Surrogate-model predictions for materials that may not exist

| formula | theory | remark | Young's modulus [GPa] |
|---|---|---|---|
| melt-quenched amorphous La0.83Zr0.17O0.076N1.006 | ML-r2SCAN+rVV10 | a learned potential made the glass | 68 |
| amorphous Hf71Mg16Al13 oxynitride with 35% N | ML-r2SCAN+rVV10 | a learned potential made the glass | 158 |
| melt-quenched amorphous Ge18Te67Se15 | ML-r2SCAN+rVV10 | a learned potential made the glass | 18.3 |
| melt-quenched amorphous 61Ta2O5–25Al2O3–14La2O3 (mol%) | ML-r2SCAN+rVV10 | a learned potential made the glass | 95 |
| melt-quenched amorphous C61H39 (2.461 g/cm3) | ML-r2SCAN+rVV10 | a learned potential made the glass | 387 |
| amorphous Al77Ca13Si10 oxide | ML-r2SCAN+rVV10 | a learned potential made the glass | 124 |
| melt-quenched amorphous Si0.75Ba0.25O0.803N0.631 | ML-r2SCAN+rVV10 | a learned potential made the glass | 90 |
| amorphous Al68Mg32 oxynitride with 49% N | ML-r2SCAN+rVV10 | a learned potential made the glass | 172 |
| melt-quenched amorphous Ge41Sb12Se32Te15 | ML-r2SCAN+rVV10 | a learned potential made the glass | 29.2 |
| a-Cu61Y39 | ML-r2SCAN | a learned potential made the glass; the modulus is about 15% above a fully relaxed glass's | 52.1 |
| melt-quenched amorphous 80.2WO3–12Na2O–7.8K2O (mol%) | ML-r2SCAN+rVV10 | a learned potential made the glass | 31.7 |
| amorphous Y63Zn18Te19 oxide | ML-r2SCAN+rVV10 | a learned potential made the glass | 92 |